ML estimates for known or invented materials (not calculations):

ML-r2SCAN predicts that the (0001) facet of BaAgHg (#187) has a workfunction of 2.09 eV.